In place of calculations or measurements, all entries below give a machine-learned model's estimate of what the named method would yield. Some random noise has been added.

Using estimated HSE06, we find that the binding energy for Ga on the Ti sublattice immediately neighbouring interstitial Hf in SrTiO3 (remark: all defects neutral) is 3.49 eV.
For the pair stabilization energy (energy saved by combining two neutral defects into a neutral complex) for a single Li interstitial and interstitial Fe in adjacent positions in the Si (Fd-3m) lattice, the estimated HSE06 value is 0.83 eV.
Entry for SiGe, ordered as zinc blende (the real alloy is random) containing an interstitial Cr atom and the Br-on-Ge substitution as nearest neighbours (remark: all defects neutral): estimated HSE06 defect-pair binding energy = 2.0 eV.
What does estimated HSE06 give for the neutral binding energy (referenced to the two isolated neutral defects, positive if pairing is favoured) of an interstitial O atom as a nearest neighbour of the Na interstitial in ZnSe (F-43m)? 2.1 eV.
As for an extra Pt atom between lattice sites with Cr at a site normally held by Si as its nearest neighbour in SiGe, the defect-pair binding energy (all species neutral, positive for attraction) with estimated HSE06 comes out at 1.3 eV.
Estimated r2SCAN relaxed adhesion energy (work per area to split the interface, minimized over which surface keeps the impurity) for the Cu(111)/Cu2O(111) (cuprite structure) boundary decorated with O at 11.8 atoms per nm² (remark: not checked against measurements): about 1.4 J/m².
The short answer is that the estimated HSE06 defect-defect binding energy for an interstitial Cl atom immediately neighbouring an extra Ag atom between lattice sites in fluorite CaF2 (remark: all defects neutral) is 6.36 eV.
Estimated HSE06 puts the pairwise binding energy for a pair of adjacent defects in GaP (F-43m) comprising an interstitial Hf atom and a single Nb interstitial (remark: all defects neutral) at about 1.2 eV.
The estimated HSE06 number for the neutral-pair binding energy of the first-neighbour pair formed by one P atom in place of a host S atom and a single Co adatom in monolayer WS2 is about 2.8 eV.
As for interstitial S placed at the YCu2 (relaxed from COD 2310298)-on-SiGe(001) interface (remark: an idealized interface), the solute segregation energy (energy with the dopant at its preferred interface site less that with it in the semiconductor) with estimated r2SCAN comes out at about -5.2 eV.
Within the estimated HSE06 approximation, the association energy (energy released on pairing, with all species neutral) for a defect pair in silicon with the Cl interstitial next to the Ag interstitial takes the value 1.14 eV.
The short answer is that the estimated HSE06 defect-defect binding energy for a pair of adjacent defects in zinc-blende BAs comprising substitutional Te on the As site and interstitial Cr (remark: all defects neutral) is 0.4 eV.
